At the ML-PBEsol level, AlLaMgZn in F-43m, no. 216 shows an electron-phonon resistivity at 300 K of 27.1 μΩ-cm. At the ML-r2SCAN level, crystalline ZnN on amorphous HfO2 (remark: a learned potential made the glass; this method failed a lab check) shows an effective metal work function of 4.13 eV. At the ML-r2SCAN level, PtSe2Ti6 in P-62m, no. 189 shows an intraband plasma frequency of 2.76 eV. At the ML-PBEsol level, Al2Co3Si in P4/mmm, no. 123 shows a bulk modulus of 209 GPa.